Machine-learning estimates for real and hypothetical materials (not calculations).

1. ordered LaIn<sub>0.5</sub>Ga<sub>0.5</sub>O<sub>3</sub> (#14): ML-r²SCAN electronic permittivity 4.52
2. RbLiYCl5 (C2/c): ML-HSE electronic permittivity 2.52